# Machine-learning estimates for real and hypothetical materials (not simulated directly)

[ML-DD-RSH-CAM] La3In2As5O20 [P21/c], Mo on As's site (remark: further charges may be stable): (+/0) donor level above the valence band = 5.22 eV